Machine-learning estimates, not calculations

formula	theory	work of separation [J/m²]
Pm-3m YbIn(111) on Fm-3m YH2(111)	ML-estimated r2SCAN+rVV10	1.55
P212121 BaSiO3(001) on Fm-3m NaCl(100)	ML-estimated r2SCAN+rVV10	0.36